Surrogate-model predictions

compound & symmetry & case & method & result \\
\hline
4H-carborundum & - & Au-Cl pair (Au$_{C}$–Cl$_{Si}$) & estimated hybrid DFT (HSE06) & binding energy for Au$_{C}^{×}$ + Cl$_{Si}^{•}$ ⇌ (Au$_{C}$–Cl$_{Si}$)$^{•}$ (energy released on pairing) 3.17 eV \\
monoclinic hafnium dioxide & P2$_{1}$/c & vacancy-O pair (V$_{Hf}$–O$_{i}$) & estimated hybrid DFT (HSE06) & binding energy for Fermi level at the conduction band minimum (energy released on pairing) -0.61 eV \\
sapphire (aluminium oxide) & - & Cu-La pair (Cu$_{Al}$–La$_{Al}$) & ML-predicted hybrid DFT (HSE06) & binding energy for Cu$_{Al}^{×}$ + La$_{Al}^{•}$ ⇌ (Cu$_{Al}$–La$_{Al}$)$^{•}$ (energy released on pairing) 1.05 eV \\
2H-tungsten disulphide & - & Ni-Re pair (Ni$_{W}$–Re$_{W}$) & ML-hybrid DFT (HSE06) & binding energy for Fermi level at the valence band maximum (energy released on pairing) 0.02 eV \\
sinoite (disilicon dinitride oxide) & - & Hf-O pair (Hf$_{Si}$–O$_{N}$) & surrogate hybrid DFT (HSE06) & binding energy for Hf$_{Si}^{×}$ + O$_{N}$′ ⇌ (Hf$_{Si}$–O$_{N}$)′ (energy released on pairing) 1.36 eV \\
zinc-blende gallium(III) phosphide & - & Ca-Fe pair (Ca$_{Ga}$–Fe$_{Ga}$) & surrogate hybrid DFT (HSE06) & binding energy for neutral defects (energy released on pairing) 0.33 eV \\
wurtzite aluminium nitride & P6$_{3}$mc & Y-C pair (Y$_{Al}$–C$_{i}$) & ML-estimated hybrid DFT (HSE06) & binding energy for Fermi level in the middle of the gap (energy released on pairing) 0.54 eV \\
diamond cubic elemental silicon & Fd-3m & Ru-H pair (Ru$_{Si}$–H$_{i}$) & ML-predicted hybrid DFT (HSE06) & binding energy for Ru$_{Si}^{•}$ + H$_{i}$′ ⇌ (Ru$_{Si}$–H$_{i}$)$^{×}$ (energy released on pairing) 1.65 eV \\
beta-gallia & - & S-Y pair (S$_{O}$–Y$_{Ga}$) & estimated hybrid DFT (HSE06) & binding energy for S$_{O}^{×}$ + Y$_{Ga}^{×}$ ⇌ (S$_{O}$–Y$_{Ga}$)$^{×}$ (energy released on pairing) -0.36 eV \\
zinc-blende SiGe & - & As-Co pair (As$_{Ge}$–Co$_{Si}$), alloy in an ordered configuration & ML-predicted hybrid DFT (HSE06) & binding energy for As$_{Ge}^{•}$ + Co$_{Si}$′ ⇌ (As$_{Ge}$–Co$_{Si}$)$^{×}$ (energy released on pairing) 0.74 eV \\
rock-salt magnesia & - & Al-Zr pair (Al$_{Mg}$–Zr$_{Mg}$) & ML-predicted hybrid DFT (HSE06) & binding energy for Al$_{Mg}^{•}$ + Zr$_{Mg}^{••}$ ⇌ (Al$_{Mg}$–Zr$_{Mg}$)$^{•••}$ (energy released on pairing) -0.69 eV \\
zinc-blende gallium(III) arsenide & F-43m & In-Be pair (In$_{Ga}$–Be$_{i}$) & ML-estimated hybrid DFT (HSE06) & binding energy for neutral defects (energy released on pairing) 0.1 eV \\